Estimates for ideal, clean interfaces

P21212 Pd7Se4(010) on I4/mmm Bi2O2Se(112)
functional: estimated r2SCAN+rVV10
remark: this method failed a lab check: work of separation
work of separation (WoS): 1.32 J/m2

TeO2 (101) on LuNiSb (110)
functional: estimated r2SCAN+rVV10
work of separation (WoS): 1.75 J/m2

HfTe2 (0001) on As2Te3 (100)
functional: estimated r2SCAN+rVV10
remark: this method failed a lab check: work of separation
work of separation (WoS): 0.21 J/m2

Fm-3m Pb(100) on Pnnm FeP2(101)
functional: estimated r2SCAN+rVV10
remark: this method failed a lab check: work of separation
work of separation (WoS): 1.32 J/m2

P63/mmc Ta2GaC(0001) on Fm-3m Co2MnSi(111)
functional: estimated r2SCAN+rVV10
work of separation (WoS): 4.99 J/m2

Pt2Si3 (0001) on CoAl (110)
functional: estimated r2SCAN+rVV10
work of separation (WoS): 3.16 J/m2

Sn(100) on Ta-ended TaN(10−12) (tungsten carbide structure)
functional: estimated r2SCAN+rVV10
remark: this method has passed no lab check, and failed one on pairs that react
interfacial cleavage energy: 2.99 J/m2

Bi (0001) on BeO (10-10)
functional: estimated r2SCAN+rVV10
remark: this method failed a lab check: work of separation
work of separation (WoS): 0.36 J/m2

NbGa3 (101) on CuAlS2 (101)
functional: estimated r2SCAN+rVV10
remark: this method failed a lab check: work of separation
work of separation (WoS): 1.52 J/m2

GaP (110) on Ca3WO6 (010)
functional: estimated r2SCAN+rVV10
work of separation (WoS): 1.38 J/m2

Pnma IrSi(011) on P63/mmc Cr2AlC(0001)
functional: estimated r2SCAN+rVV10
work of separation (WoS): 4.28 J/m2

Fm-3m Ir(110) on Pnma SnS(100)
functional: estimated r2SCAN+rVV10
remark: this method failed a lab check: work of separation
work of separation (WoS): 2.47 J/m2

Sb2Te (0001) on NbRu (110)
functional: estimated r2SCAN+rVV10
work of separation (WoS): 2.13 J/m2

Mo3Ga (110) on Ru (0001)
functional: estimated r2SCAN+rVV10
work of separation (WoS): 5.11 J/m2

Cr (110)/diamond-structured C (111)
functional: estimated r2SCAN+rVV10
remark: this method failed its lab check
interfacial cleavage energy: 2.8 J/m2

Ba (110)/TiO2-terminated BaTiO3 (001)
functional: estimated r2SCAN+rVV10
remark: this method failed a lab check: a work of adhesion's change between two substrates
interfacial cleavage energy: 2.33 J/m2